Estimated by a model fitted to DFT

alpha-GaN, C–F defect pair (C_Ga–Fᵢ) | ML-predicted HSE06 | pairing energy (C_Ga• + Fᵢ× -> (C_Ga-Fᵢ)•, > 0 is attractive): 1.74 eV
zinc-blende BN, interstitial Br diffusion, 1+ charge state | estimated r2SCAN | migration barrier: 1.64 eV